{"formula": "Cu(IO3)2·2H2O", "sg": "P21/c", "xc": "ML-r2SCAN", "average linear thermal expansion coefficient at 300 K [ppm/°C]": 17.0}
{"formula": "Hf9Sc3Sb4CBr3", "sg": "P3m1", "xc": "ML-r2SCAN", "average linear thermal expansion coefficient at 300 K [ppm/°C]": 10.7}
{"formula": "Ru4Bi5", "sg": "I4/m", "xc": "ML-r²SCAN+U", "average linear thermal expansion coefficient at 300 K [ppm/°C]": 10.5}
{"formula": "SrCdLa2O2F6", "sg": "Pm", "xc": "ML-r²SCAN, quasi-harmonic to first order", "direction-averaged linear expansion coefficient α_L(300 K) computed with the r2SCAN functional [ppm/°C]": 15.3}
{"formula": "CsLiSn2BiP", "sg": "C2", "xc": "ML-r2SCAN", "average linear thermal expansion coefficient at 300 K [ppm/°C]": 21.9}
{"formula": "ScAuSi", "sg": "P-62m", "xc": "ML-r²SCAN, quasi-harmonic to first order", "direction-averaged linear expansion coefficient α_L(300 K) computed with the r2SCAN functional [ppm/°C]": 11.6}
{"formula": "La3Cu3Ir6O16", "sg": "Amm2", "xc": "ML-r2SCAN", "average linear thermal expansion coefficient at 300 K [ppm/°C]": 6.0}
{"formula": "Ba6Ag2Al", "sg": "Fmmm", "xc": "ML-r²SCAN, quasi-harmonic to first order", "direction-averaged linear expansion coefficient α_L(300 K) computed with the r2SCAN functional [ppm/°C]": 20.0}
{"formula": "MgCdSi2P4", "sg": "I-4", "xc": "ML-r2SCAN", "average linear thermal expansion coefficient at 300 K [ppm/°C]": 4.6}
{"formula": "BiSnTaO6", "sg": "P1", "xc": "ML-r²SCAN, quasi-harmonic to first order", "direction-averaged linear expansion coefficient α_L(300 K) computed with the r2SCAN functional [ppm/°C]": 5.0}
{"formula": "Be3P2", "sg": "P-3m1", "xc": "ML-r2SCAN", "average linear thermal expansion coefficient at 300 K [ppm/°C]": 12.2}
{"formula": "Zr6Cu8Be15", "sg": "Fm-3m", "xc": "ML-r²SCAN, quasi-harmonic to first order", "direction-averaged linear expansion coefficient α_L(300 K) computed with the r2SCAN functional [ppm/°C]": 10.0}
{"formula": "InGe2Te4", "sg": "R-3m", "xc": "ML-r²SCAN+rVV10", "average linear thermal expansion coefficient at 300 K [ppm/°C]": 16.2}
{"formula": "KDySe4", "sg": "P4/nbm", "xc": "ML-r²SCAN, quasi-harmonic to first order", "direction-averaged linear expansion coefficient α_L(300 K) computed with the r2SCAN functional [ppm/°C]": 17.1}
{"formula": "Sc3BN2", "sg": "Cmcm", "xc": "ML-r²SCAN, quasi-harmonic to first order", "direction-averaged linear expansion coefficient α_L(300 K) computed with the r2SCAN functional [ppm/°C]": 7.4}
{"formula": "Y4InSi3", "sg": "Pmm2", "xc": "ML-r²SCAN, quasi-harmonic to first order", "direction-averaged linear expansion coefficient α_L(300 K) computed with the r2SCAN functional [ppm/°C]": 10.1}